# Learned estimates of DFT results for materials that may not exist (not simulated directly)

Q: What does ML-r2SCAN give for Hf₂AgZn₂ (P4/mbm)?
A: The formation energy per atom is -0.2 eV atom⁻¹.

Q: What does ML-RPBE give for the (100) facet of nickel germanide (NiGe) (C2/m)?
A: The E_ads(C) from RPBE is 3.4 eV.

Task: estimate the ML-r2SCAN+rVV10 result for a stack of two TaTe₄I monolayers (remark: this method failed a lab check).
Answer: work of separation W_sep 0.29 J m-2

Task: estimate the ML model of a learned potential result for a-As-S-Te-Se (36 at.% S, 9 at.% Te and 7 at.% Se, balance As).
Answer: mass per unit volume 3.7 g/cm³